{"compound": "Fe-Si-Y metallic glass (30 at.% Si and 24 at.% Y, balance Fe, 2.755 g/cc)", "method": "ML-r2SCAN+rVV10", "remark": "a learned potential made the glass", "Young modulus [GPa]": 134}